# Machine-learning estimates

[ML-r²SCAN+rVV10] amorphous Al61Ba22Si12B5 oxide (remark: a learned potential made the glass): mass density ρm = 3.52 g/cc
[ML-HSE06] YbThSi₂O₇ (C2, no. 5): estimated band-gap energy = 1.43 eV
[ML-r²SCAN with HSE06's shift] a-Al₇Ge₄As₂₆Se₆₃ (at.%) (remark: a learned potential made the glass; this method failed a lab check): estimated Eg (Tauc) = 1.65 eV
[ML-r²SCAN with HSE06's shift] amorphous Si76Al24 oxynitride with 65% N (remark: a learned potential made the glass; this method failed a lab check): estimated Eg (Tauc) = 4.95 eV
[ML-r²SCAN] amorphous Co₆₅Zr₁₁Si₇P₁₇ alloy (at.%) (remark: a learned potential made the glass; the modulus is about 15% above a fully relaxed glass's): Young's modulus E = 166 GPa
[ML-HSE06] HgCd₂ZnO₄ (I4̄, no. 82): estimated band-gap energy = 0.62 eV
[ML-r²SCAN+U] LuFeWO₆ (P3̄1c, no. 163): conduction-band effective mass = 5.9 m₀
[ML-r²SCAN] Na₆Ca₂ON₂S (P1, no. 1): elastic shear modulus = 23.4 GPa